ML-r2SCAN predicts that Ti3Os2Pr in P4/mmm has a ħω of the lowest plasmon of 12.2 eV.